Estimates for ideal, clean interfaces

surrogate r2SCAN+rVV10 run on hexagonal NiSb(10-11) on top of cubic GeTe(111) (remark: this method failed a lab check: work of separation) finished: work of separation = 1.41 J/m²
surrogate r2SCAN+rVV10 run on chalcopyrite AgInTe2(001) on top of rock-salt LiF(100) finished: work of separation = 0.15 J/m²
surrogate r2SCAN+rVV10 run on rhombohedral AlF3(10-14) on top of cubic PbTe(100) finished: work of separation = 0.34 J/m²
surrogate r2SCAN+rVV10 run on orthorhombic AuSn4(110) on top of hexagonal Pd2Si(10-10) finished: work of separation = 2.19 J/m²